Estimated by a model fitted to DFT

{"compound": "zinc-blende gallium arsenide", "space_group": "F4̄3m, cubic", "system": "complex formed by fluorine incorporated on the arsenic sublattice and gallium on the arsenic site", "method": "estimated HSE06", "binding energy of the complex for neutral defects (isolated defects minus complex) [eV]": 1.76}
{"compound": "zinc-blende Si₀.₅Ge₀.₅", "space_group": "F4̄3m, cubic", "system": "complex formed by silver incorporated on the germanium sublattice and bismuth incorporated on the silicon sublattice, ordered alloy", "method": "estimated HSE06", "remark": "shallow levels aren't counted", "(0/-) thermodynamic transition level above the valence band edge [eV]": 0.58}
{"compound": "HfO2", "space_group": "Pca21", "system": "Ca on Hf's site next to interstitial K", "method": "ML-estimated HSE06", "binding energy of the complex for Ca_Hf× + Kᵢ• -> (Ca_Hf-Kᵢ)• (isolated defects minus complex) [eV]": 0.47}
{"compound": "m-zirconia", "system": "complex formed by aluminum incorporated on the zirconium sublattice and a zirconium self-interstitial", "method": "ML-predicted HSE06", "binding energy of the complex for Al_Zr′ + Zrᵢ•••• -> (Al_Zr-Zrᵢ)••• (isolated defects minus complex) [eV]": 2.17}
{"compound": "rock-salt zirconium nitride", "system": "vacancy-assisted diffusion of substitutional magnesium on nitrogen sites", "method": "ML-r2SCAN", "migration barrier [eV]": 4.14}
{"compound": "silicon-I", "system": "complex formed by a substitutional silver dopant and a substitutional sulfur dopant", "method": "estimated HSE06", "remark": "shallow levels aren't counted", "(0/-) thermodynamic transition level above the valence band edge [eV]": 0.94}
{"compound": "α-quartz silica", "space_group": "P3₂21, trigonal", "system": "complex formed by phosphorus incorporated on the silicon sublattice and sulfur incorporated on the oxygen sublattice", "method": "ML-HSE06", "remark": "shallow levels aren't counted", "(2+/+) thermodynamic transition level below the conduction band edge [eV]": 7.76}
{"compound": "hexagonal La2O3", "space_group": "P-3m1", "system": "C on O's site next to In on La's site", "method": "estimated HSE06", "binding energy of the complex for C_O•••••• + In_La× -> (C_O-In_La)•••••• (isolated defects minus complex) [eV]": 1.06}